# Values estimated by a neural network for materials that may not exist (not simulated directly)

HfSi2 (P6222), (11-21) surface by ML-r2SCAN => work function 4.07 eV
LaCuAg₂ (C2/c) by ML-r2SCAN => predicted band gap E_g 0.00 eV
VFe₂Rh (P4/mmm), neutral Fe vacancy defect (Va_Fe), Fe-rich by ML-r2SCAN => formation energy 1.88 eV
melt-quenched amorphous H₆₀B₁₆N₁₅C₉ (density 2.007 g/cm³) by ML-r2SCAN (remark: a learned potential made the glass) => ε(0) 5.32
NaAlW₂O₈ (sodium aluminum tungstate) (C2/c) by ML-r2SCAN => low-frequency dielectric constant 7.0
LaPtGaSn (P-3m1) by ML-r2SCAN => ħω_p 3.74 eV
K2ZnGeS4 (I-42m), (001) surface by ML-r2SCAN => surface formation energy 0.35 J m⁻²
Nb₂Se₂Sc (P2₁/m) by ML-HSE06 => predicted band gap E_g 0.00 eV
Ir2GaS3 (Cc), neutral S vacancy, S-rich by ML-r2SCAN => formation energy 2.80 eV
Na₂Cd(101̄2) slab (P6₃/mmc) by ML-r²SCAN+rVV10 => surface formation energy 0.34 J m⁻²
LiAlSi₃C₄ (Pmn2₁) by ML-r2SCAN => modulus of rigidity 160 GPa
orthorhombic ZnGeN₂(010) with an anti-ThCr2Si2-type La₂BiO₂(103) overlayer by ML-r²SCAN+rVV10 (remark: this method failed a lab check) => interfacial work of separation 1.51 J m⁻²
K₂SnWO₆ (R3) by ML-r2SCAN => bulk elastic modulus 72 GPa
Al₃V₂GaCuB₂ (I4₁/amd), neutral Al vacancy defect (Va_Al), Al-rich by ML-r2SCAN => formation energy 1.36 eV
Y₃HfBi₅ (P6₃/mcm), paired Hf-on-Y and Y-on-Hf antisites, charge: 0 by ML-r²SCAN+rVV10 => antisite pair formation energy (nearby sites) 1.34 eV
BaPtSi (P213) by ML-PBEsol+SOC => ρ(300 K) 40.3 μΩ cm
InGaP₂ (P4̄m2), antisite P on the Ga sublattice (P_Ga) by ML-r²SCAN+rVV10 with HSE06 band edges (remark: further charges may be stable) => (+/0) charge transition level above the VBM 1.02 eV
amorphous Ga41In40Sn10Hf9 oxide by ML-r2SCAN (remark: a learned potential made the glass) => ε(0) 14.6
BaPd(001) slab (Cmcm) by ML-r2SCAN => surface formation energy 0.62 J m⁻²
NaCl-type LiI(100) grown on tetragonal Li₂CN₂(101) by ML-r²SCAN+rVV10 with HSE06 band edges => hole barrier from the film into the substrate 0.07 eV
BaNa(MoO₄)₂ (P1̄) by ML-r2SCAN => m_e* 18.8 m_e
Sr₂Hf₃O₈ (C2/m) by ML-r²SCAN+rVV10 => E_form -3.68 eV/atom
junction between In₀.₁₈₇₅Al₀.₈₁₂₅As₀.₅₆₂₅P₀.₄₃₇₅ and InGaP (In fraction 0.5), (001) orientation, at the in-plane lattice constant of GaAs by ML-HSE06+SOC (remark: this method failed a lab check) => hole barrier from the first layer into the second layer -0.13 eV
LiAg₄F₅ (I4/m) by ML-r2SCAN => modulus of rigidity 17.3 GPa
P212121 BaGeO3(001) on P-31m Li2ZrF6(10-10), fit 2 by ML-r²SCAN+rVV10 with HSE06 band edges => hole barrier from the film into the substrate 3.24 eV
CuCrTaS₄(100) slab (Imma) by ML-r²SCAN+rVV10 => surface formation energy 0.82 J m⁻²
Sc(0001) on NbN(001) (rock salt structure) by ML-r²SCAN+rVV10 (remark: this method failed a lab check) => interfacial work of separation 3.19 J m⁻²
UPdSn (P4̄m2) by ML-r2SCAN => bulk elastic modulus 95 GPa
Hf₂ZnCo₆Sn₄Pd₃ (C2/m) by ML-r2SCAN => E_form -0.26 eV/atom
Ag₅(PO₄)Te (P1) by ML-r2SCAN => low-frequency dielectric constant 13.1
La₅Tc₂O₁₀(1̄11) slab (P1̄) by ML-r²SCAN+U+rVV10 => surface formation energy 1.05 J m⁻²
RaZrV₂O₈(101̄3) slab (P3̄m1) by ML-r2SCAN => surface formation energy 0.60 J m⁻²